Surrogate-model predictions

h-boron nitride, nickel–vacancy defect pair (Ni$_{\mathrm{B}}$–V$_{\mathrm{N}}$) by ML-estimated HSE06 → E$_{bind}$ for (Ni$_{\mathrm{B}}$-V$_{\mathrm{N}}$)$^{2-}$ from Ni$_{\mathrm{B}}^{-}$ + V$_{\mathrm{N}}^{-}$ (positive if bound) 4.13 eV
beta-gallium sesquioxide [#12], calcium–silicon defect pair (Ca$_{\mathrm{Ga}}$–Si$_{\mathrm{Ga}}$) by ML-predicted HSE06 → E$_{bind}$ for neutral pair from neutral constituents (positive if bound) 3.98 eV
wurtzite aluminium nitride, carbon–potassium defect pair (C$_{\mathrm{Al}}$–K$_{\mathrm{i}}$) by estimated HSE06 (remark: shallow levels aren't counted) → ε(−/2−) − E$_v$ 4.41 eV
diamond cubic Si [Fd-3m], Al on Si's site next to Ti on Si's site by estimated HSE06 (remark: shallow levels aren't counted) → E$_c$ − ε(0/−) 0.8 eV
α-aluminum(III) oxide [#167], fluorine–lithium defect pair (F$_{\mathrm{O}}$–Li$_{\mathrm{Al}}$) by ML-estimated HSE06 (remark: shallow levels aren't counted) → ε(2+/+) − E$_v$ 0.31 eV
ferroelectric orthorhombic hafnium(IV) oxide, yttrium–lithium defect pair (Y$_{\mathrm{Hf}}$–Li$_{\mathrm{i}}$) by ML-predicted HSE06 (remark: shallow levels aren't counted) → E$_c$ − ε(0/2−) 0.47 eV
α-quartz germanium(IV) oxide [#152], migration of the boron interstitial, singly positive by estimated r2SCAN → migration barrier 1.62 eV
wurtzite gallium mononitride, tin–lithium defect pair (Sn$_{\mathrm{Ga}}$–Li$_{\mathrm{i}}$) by ML-predicted HSE06 → E$_{bind}$ for (Sn$_{\mathrm{Ga}}$-Li$_{\mathrm{i}}$)$^{0}$ from Sn$_{\mathrm{Ga}}^{+}$ + Li$_{\mathrm{i}}^{+}$ + 2 e⁻ (positive if bound) -0.13 eV
zircon (ZrSiO$_4$), chlorine–chlorine defect pair (Cl$_{\mathrm{i}}$–Cl$_{\mathrm{i}}$) by estimated HSE06 → E$_{bind}$ for (Cl$_{\mathrm{i}}$-Cl$_{\mathrm{i}}$)$^{2+}$ from Cl$_{\mathrm{i}}^{+}$ + Cl$_{\mathrm{i}}^{+}$ (positive if bound) 0.49 eV
zincblende gallium monophosphide, fluorine–fluorine defect pair (F$_{\mathrm{P}}$–F$_{\mathrm{i}}$) by estimated HSE06 → E$_{bind}$ for neutral pair from neutral constituents (positive if bound) 2.64 eV
hafnium zirconate [#7], boron–titanium defect pair (B$_{\mathrm{Zr}}$–Ti$_{\mathrm{Zr}}$), ordered alloy phase by estimated HSE06 (remark: shallow levels aren't counted) → ε(−/2−) − E$_v$ 4.01 eV
bixbyite diindium trioxide, molybdenum–sulfur defect pair (Mo$_{\mathrm{In}}$–S$_{\mathrm{O}}$) by ML-estimated HSE06 → E$_{bind}$ for neutral pair from neutral constituents (positive if bound) 0.27 eV
rhombohedral perovskite lanthanum aluminium oxide, germanium–tungsten defect pair (Ge$_{\mathrm{Al}}$–W$_{\mathrm{La}}$) by ML-estimated HSE06 → E$_{bind}$ for E$_F$ at the VBM (positive if bound) -0.22 eV
4H-carborundum [#186], aluminum–phosphorus defect pair (Al$_{\mathrm{C}}$–P$_{\mathrm{C}}$) by ML-predicted HSE06 → E$_{bind}$ for neutral pair from neutral constituents (positive if bound) 2.15 eV
alpha-quartz SiO2 [P3221], F on O's site next to interstitial vanadium (V, which isn't a vacancy) by estimated HSE06 → E$_{bind}$ for (F$_{\mathrm{O}}$-vanadium$_{\mathrm{i}}$)$^{3+}$ from F$_{\mathrm{O}}^{+}$ + vanadium$_{\mathrm{i}}^{2+}$ (positive if bound) -1.59 eV
beta-trisilicon tetranitride, silicon–zinc defect pair (Si$_{\mathrm{N}}$–Zn$_{\mathrm{Si}}$) by surrogate HSE06 → E$_{bind}$ for neutral pair from neutral constituents (positive if bound) 6.06 eV